Surrogate-model predictions for known or invented materials

ML-r2SCAN shifted to the HSE06 gap + SOC run on K₂AcYTe₄ (#10) finished: refractive index extrapolated to infinite wavelength = 2.42
ML-r2SCAN+rVV10 shifted to the HSE06 gap run on NaSeO5 (P-1) finished: refractive index extrapolated to infinite wavelength = 1.65
ML-r2SCAN shifted to the HSE06 gap run on Pb2YNpO6 (P21/m) finished: refractive index extrapolated to infinite wavelength = 2.27
ML-r2SCAN+rVV10 shifted to the HSE06 gap run on C8H8IN3O2S (P-1) finished: refractive index extrapolated to infinite wavelength = 1.86
ML-r2SCAN shifted to the HSE06 gap run on HfGeF₈ (#51) finished: refractive index extrapolated to infinite wavelength = 1.496
ML-r2SCAN+rVV10 shifted to the HSE06 gap run on KMnP (P4/nmm) finished: refractive index extrapolated to infinite wavelength = 2.65
ML-r2SCAN+rVV10 shifted to the HSE06 gap run on Ba2Y2S5 (P2/m) finished: refractive index extrapolated to infinite wavelength = 2.25
ML-r2SCAN+U shifted to the HSE06 gap run on Sr₁₆Cu₇FeO₂₈ (#1) finished: refractive index extrapolated to infinite wavelength = 2.33
ML-r2SCAN+rVV10 shifted to the HSE06 gap run on Al₄Sb₃As (#215) finished: refractive index extrapolated to infinite wavelength = 3.10
ML-r2SCAN shifted to the HSE06 gap run on La₂ScNbO₇ (#5) finished: refractive index extrapolated to infinite wavelength = 2.07
ML-r2SCAN shifted to the HSE06 gap run on Cu₂InYSe₄ (#82) finished: refractive index extrapolated to infinite wavelength = 2.68
ML-r2SCAN shifted to the HSE06 gap run on Sr2ZnTi2O7 (P-421m) finished: refractive index extrapolated to infinite wavelength = 1.93
ML-r2SCAN shifted to the HSE06 gap run on ZnSrW₂O₈ (#15) finished: refractive index extrapolated to infinite wavelength = 2.02
ML-r2SCAN+U shifted to the HSE06 gap run on Rb2ScCrO4 (P2/m) finished: refractive index extrapolated to infinite wavelength = 1.94
ML-r2SCAN shifted to the HSE06 gap run on Ba₄Al₆O₁₃ (#155) finished: refractive index extrapolated to infinite wavelength = 1.67
ML-r2SCAN shifted to the HSE06 gap run on K₂Ga₄O₇ (#147) finished: refractive index extrapolated to infinite wavelength = 1.75
ML-r2SCAN+rVV10 shifted to the HSE06 gap run on Ca₂SnS₄ (#81) finished: refractive index extrapolated to infinite wavelength = 2.22
ML-r2SCAN+U shifted to the HSE06 gap run on Li₂W₂O₇ (#1) finished: refractive index extrapolated to infinite wavelength = 2.03
ML-r2SCAN+rVV10 shifted to the HSE06 gap run on Fr2KLaBr6 (Fm-3m) finished: refractive index extrapolated to infinite wavelength = 1.70
ML-r2SCAN+U shifted to the HSE06 gap run on CuGaCoO4 (P4122) finished: refractive index extrapolated to infinite wavelength = 2.49
ML-r2SCAN+rVV10 shifted to the HSE06 gap run on Cs₂AgH₃ (#194) finished: refractive index extrapolated to infinite wavelength = 1.83
ML-r2SCAN+rVV10 shifted to the HSE06 gap run on C₈H₄N₁₆O₂ (#14) finished: refractive index extrapolated to infinite wavelength = 1.90
ML-r2SCAN shifted to the HSE06 gap run on Li2CoGeS4 (Pc) finished: refractive index extrapolated to infinite wavelength = 2.16
ML-r2SCAN+rVV10 shifted to the HSE06 gap run on SeS (#215) finished: refractive index extrapolated to infinite wavelength = 2.45